# Predictions of a model fitted to DFT for real and hypothetical materials (not calculations)

formula	space group	system	functional	remark	result
Nb(110) on CaWO4(112) (scheelite structure)	-	-	ML-r2SCAN+rVV10	this method failed a lab check	work of interfacial separation per unit area 1.51 J/m^2
Nb₃Ga₂–AlSb(001) interface	-	-	ML-r2SCAN	-	interfacial energy 1.09 J/m^2
amorphous Co89Al11	-	-	ML-r2SCAN	a learned potential made the glass	ΔE_f 0.02 eV/atom
amorphous Ge38La36Mg26 oxynitride with 29% N	-	-	ML-r2SCAN	a learned potential made the glass	DC dielectric constant 17.2
trigonal Ba₃(SH)₄S	P3̄m1	interstitial chlorine atom (Clᵢ), in the growth that favours it most	ML-r2SCAN with HSE06 band edges	further charges may be stable	ΔH_f (E_F = E_VBM + E_g/2) 1.37 eV
Sn₀.₁₂₅Si₀.₈₇₅–Si₀.₈₇₅Ge₀.₀₉₃₇₅Sn₀.₀₃₁₂₅ heterointerface grown on Ge(110)	-	-	ML-HSE06 + SOC	this method failed a lab check	conduction band offset E_c(Si₀.₈₇₅Ge₀.₀₉₃₇₅Sn₀.₀₃₁₂₅) − E_c(Si₀.₈₇₅Sn₀.₁₂₅) -0.06 eV
Pd(110)/Lu₂SiO₅(101̄) contact	-	-	ML-r2SCAN+rVV10 with HSE06 band edges	this method failed a lab check	electron injection barrier 3.04 eV
Cs2RbGe3P3	Cmcm	(112) surface, from the bulk band edges	ML-r2SCAN	-	ionisation energy 3.16 eV
Hf2Al3Sn3	P1	-	ML-PBEsol + SOC	-	intrinsic resistivity at 300 K 23.4 μΩ cm
Pd8InTe2	C2/m	-	ML-r2SCAN	-	B_0 129 GPa
TiSi	Pnma	(301) surface	ML-PBEsol	-	workfunction 4.12 eV
TiTa/a-SiO₂	-	-	ML-r2SCAN	a learned potential made the glass	unrelaxed work of adhesion 3.17 J/m^2
monolayer WS2 on Ir(111)	-	-	ML-r2SCAN+rVV10	-	rigid work of separation 1.19 J/m^2
tetragonal intermetallic BaCaAuSn₂	I4̄m2	-	ML-r2SCAN	-	predicted bandgap energy 0.00 eV
amorphous 70.5WO₃–13.6Al₂O₃–15.9GeO₂ (mol%)	-	-	ML-r2SCAN+rVV10	a learned potential made the glass	ΔE_f -2.33 eV/atom
monoclinic Y₈CuTe₄S₃	P2/m	-	ML-r2SCAN+rVV10	-	ħω_p 2.45 eV
Y2ScCr6N9	R-3	-	ML-HSE06	-	predicted bandgap energy 2.18 eV
InP–Mg₀.₆₂₅Zn₀.₃₇₅Te heterointerface grown on Hg₀.₆₂₅Mg₀.₃₇₅S(001)	-	-	ML-HSE06 + SOC	this method failed a lab check	conduction band offset E_c(Zn₀.₃₇₅Mg₀.₆₂₅Te) − E_c(InP) 0.91 eV
amorphous Sb₂₀Si₁₅Te₄₇Se₁₈	-	-	an ML model of a learned potential	-	mass density 4.84 g/cm^3
double-layer NiBr	-	-	ML-r2SCAN+rVV10	this method failed a lab check	separation work 0.261 J/m^2
Si₀.₂₈₁₂₅Ge₀.₅₉₃₇₅Sn₀.₁₂₅–Ge₀.₁₂₅Si₀.₈₇₅ heterointerface grown on Ge(001)	-	-	ML-HSE06 + SOC	this method failed a lab check	valence band offset E_v(Si₀.₂₈₁₂₅Ge₀.₅₉₃₇₅Sn₀.₁₂₅) − E_v(Si₀.₈₇₅Ge₀.₁₂₅) 0.45 eV
NaSr2BiBr	P21/m	-	ML-DD-r2SCANH with spin-orbit coupling	-	predicted bandgap energy 0.89 eV
PbBrF(001)/ZnSiN₂(010) interface	-	-	ML-r2SCAN+rVV10	this method failed a lab check	interface separation energy 0.54 J/m^2
Os7B3	P63mc	-	ML-PBEsol + SOC	-	intrinsic resistivity at 300 K 131 μΩ cm